Surrogate-model predictions for possibly hypothetical materials (not first-principles results)

ML-r2SCAN gives AlO9Sr3TaZr (P3m1, no. 156) a hole mass of 2.04 m_e.